Values estimated by a neural network for known or invented materials

We ran ML-r2SCAN+U on ScCu₃O₄ (space group Pm3̄n, #223) and found that its formation enthalpy is -1.59 eV/atom.
We ran ML-r2SCAN meta-GGA on SrIn2SnO6 (space group R3) and found that its formation enthalpy is -2.09 eV/atom.